Estimates, from a fitted model

For each compound: ML-estimated elastic constant C12 [gigapascals]; ML-estimated highest phonon frequency [cm⁻¹]
Ta0.04Nb0.96O0.23F0.97 72 625
Fe0.5Mn0.5O 120 456
GdO (gadolinium monoxide) 58 293
W0.3Mo0.7C1.007 230 687
KRb0.96Cs0.04Cl2 7.4 154
CoAsO4 42 928
TbV0.25Ta0.75O4 [I4_1/amd, no. 141] 67 868
GdSbO4 [I4_1/amd, no. 141] 58 788
Mo5FSi2 160 465
GdSi20Cr2 60 484
Nb0.06Zr0.94C0.91 100 541
Al0.8Co5.8144Cu0.5056W0.88 160 339
Zr3Nb 80 204
Mg0.08Mn0.111Al2Zn0.629Fe0.18O4 170 810
Ar0.8Re0.2 [Fm-3m] 9 304
Cs3ScSb3Br15 7.0 240
TeI2 (tellurium diiodide) 8 173
Dy3Lu8Co6B12C11 100 1094
Mg0.14Zn0.86HgO2 69 704
AlCO3 80 1473
Y0.1Hf0.9O1.909 150 765
Lu0.83Fe0.17 38 162
Cs6RbHf3Cl19 9 328
Zr0.8Hf0.2C 110 579
Ti0.99Ni0.01B1.97 58 883
Cs3Ag4Hg2I11 10 177
MoC (molybdenum monocarbide) 220 591
IrCo8 170 267
AlFeCu2 [Fm-3m, no. 225] 120 303
Lu3AlN4 100 673
Fe3.75Au0.25 130 316
RbInTe2 12 179